Estimates for ideal, clean interfaces

Within surrogate r2SCAN+rVV10, KMgH₃(110) [Pm3̄m]/VFeSb(110) [F4̄3m] is found to have a work of separation of 2 J/m².
Within surrogate r2SCAN+rVV10, the CuPd(110)–cubic perovskite-structured SrMoO₃(110) interface (remark: this method has passed no lab check, and failed one on pairs that react) is found to have a work of separation of 1.7 J/m².
Within surrogate r2SCAN+rVV10, Rh(110) [Fm3̄m]/ZrIr₃(100) [Pm3̄m] is found to have a work of separation of 5.2 J/m².
Pt(110) [Fm3̄m]/Y₃Ge₅(001) [Fdd2] was studied in surrogate r2SCAN+rVV10, where its work of separation equals 4.3 J/m².
I41md NbP(101) on F-43m GaAs(110) was studied in surrogate r2SCAN+rVV10 (remark: this method failed a lab check: work of separation), where its work of separation equals 1.5 J/m².
Ag(110) [Fm3̄m]/AgBr(110) [Fm3̄m] was studied in surrogate r2SCAN+rVV10 (remark: this method failed a lab check: work of separation), where its work of separation equals 1.4 J/m².
Zn₃Mo₂O₉(001) [P2₁/m]/Ba₄Sb₂O(001) [I4/mmm] was studied in surrogate r2SCAN+rVV10, where its work of separation equals 1.3 J/m².
Within surrogate r2SCAN+rVV10, I41/amd WB(001) on Cmcm NiB(010) is found to have a work of separation of 3.4 J/m².